Calculated results with some random noise added

A nearest-neighbor pair of interstitial N and Sn substituting for Hf in monoclinic HfO2 in P21/c was studied in approximate HSE06, where its transition level above valence band (+1/0) equals 2.4 eV.